Approximate values from a learned model for known or invented materials:

monoclinic TlCaF₅ in P2₁/c
functional: ML-r2SCAN+U
Poisson ratio (ν): 0.323

Sc4TeS3 in Pmmm
functional: ML-DFT-r2SCAN
Poisson ratio (ν): 0.269

MgSi(AsO4)2 in C2/m
functional: ML-DFT-r2SCAN
Poisson ratio (ν): 0.197

Ba2ZrPd4Ga3 in P-4m2
functional: ML-DFT-r2SCAN
Poisson ratio (ν): 0.380